Crystal & Symmetry & Functional & Zero-point vibrational energy [meV atom⁻¹] \\
\hline
B₂₀Ni₂₁Sn & Pm3̄m & ML-r2SCAN & 70.1 \\